Task: estimate the ML-r2SCAN result for crystalline TiW on amorphous Al2O3 (remark: a learned potential made the glass; this method failed a lab check).
Answer: effective gate work function φ_m,eff 4.06 eV

Q: What does ML-r2SCAN give for TcZr deposited on a-Al2O3 (remark: a learned potential made the glass; this method failed a lab check)?
A: The effective gate work function φ_m,eff is 3.74 eV.